Calculated results with some random noise added

{"formula": "polar orthorhombic HfO2", "sg": "Pca21", "case": "Mg on Hf's site next to N on O's site", "xc": "approximate HSE06", "energy released by the reaction Mg_Hf(-1) + N_O(+3) → Mg_Hf–N_O(+2) [eV]": 3.38}